Estimates, from a fitted model

Columns: ML-estimated volume per atom [Å³]; ML-estimated enthalpy of formation [eV atom⁻¹]
K2NpF6, 15.52 -3.63
Th<sub>0.7</sub>C<sub>13.3</sub>S<sub>4</sub>I<sub>3</sub>, 22.8 0.18